Provenance: each value below was estimated by a machine-learned model emulating the named method, and none was calculated or measured. Some random noise has been added.

Entry for the nearest-neighbour configuration of a single Na interstitial and the Zn_i defect in WS2 (P63/mmc): ML-predicted HSE06 pairing energy (isolated neutral defects minus neutral pair, positive if bound) = about 0.9 eV.
For one Hf atom in an interstitial position at the boundary between Si(001) and a film of Pt3Ga (relaxed from COD 1523390) (remark: an idealized interface), we find the ML-predicted r2SCAN segregation energy (minimum dopant energy over interface sites minus its energy within the semiconductor) to be about -3.28 eV.
What does ML-predicted HSE06 give for the defect-pair binding energy (all species neutral, positive for attraction) of one Mn atom in place of a host Ge atom directly beside substitutional Li on the Ge site in GeO2 (P3121)? about 2.99 eV.
Turning to an empty W lattice site paired with one Zn atom adsorbed on the sheet at nearest-neighbour distance in monolayer WS2, the ML-predicted HSE06 binding energy (cost of moving the two defects far apart, all species neutral) amounts to about 3.8 eV.
ML-predicted HSE06 predicts the neutral-state binding energy for the Mn interstitial with Ca substituting for Ge as its nearest neighbour in GeO2 (P3121) to be 7.7 eV.
Our ML-predicted r2SCAN estimate of the relaxed work of separation for the Li(110)/N-ended Ta2N(-12-11) (ε-Fe2N structure) interface after the addition of 9.8 atoms/nm² of H (remark: not checked against measurements) is about 2.2 J/m².
Property: segregation energy per dopant atom; system: the S interstitial at the interface that Si(001) forms with BaGe (relaxed from COD 2311050) (remark: an idealized interface); ML-predicted r2SCAN value: about -4.14 eV.
ML-predicted r2SCAN puts the best-site segregation energy for a single Li interstitial at the interface of Ge(110) with an overlayer of V3Si (remark: an idealized interface) at -0.9 eV.
Turning to TiN(001) (rock salt structure) covered first with 3.4 Ti atoms per square nanometre and then with Rh(111) (remark: not checked against measurements), the ML-predicted r2SCAN relaxed work of separation amounts to 2.33 J/m2.
ML-predicted r2SCAN | a single Sc interstitial at the interface between V3Ir and Si(001) (remark: an idealized interface) | segregation energy (energy change on moving the dopant from inside the semiconductor to its most stable interface site) | -2.9 eV
With ML-predicted r2SCAN+rVV10, the work of adhesion (energy per area to part the interface into relaxed surfaces, leaving the impurity where the energy is lower) for B-type pentoxide-type Nb2O5(111) coated with Ta(110), with 0.85 ML of S at the boundary (remark: this method failed a lab check: a work of adhesion's change between two substrates) is 0.2 J/m².
The relaxed separation work (lower of the values for leaving the impurity on the film or on the substrate) for the NiAl(110)/MgF2(110) (rutile structure) boundary decorated with O impurities at 5.1e14 cm⁻² (remark: this method failed a lab check: a work of adhesion's change between two substrates), according to ML-predicted r2SCAN+rVV10, is 0.6 J/m2.
What does ML-predicted r2SCAN+rVV10 give for the relaxed work of separation (cost per unit area of detaching the film, with the impurity on the more favourable face) of AgMg(110) on TiSi-ended Mn5Si3-type Ti5Si3(10-11) with P at a dose of 4.9e14 cm^-2 between them (remark: this method has passed no lab check, and failed one on pairs that react)? 1.6 J/m².
For BAs containing substitutional Te on the As site and the Sb_As substitutional defect as nearest neighbours, the neutral-state binding energy at the ML-predicted HSE06 level of theory is about 0.7 eV.
Here the interfacial dopant segregation energy for an extra Ta atom between lattice sites at the FeB4/Si(110) interface (remark: an idealized interface) is given by ML-predicted r2SCAN as about -2.21 eV.
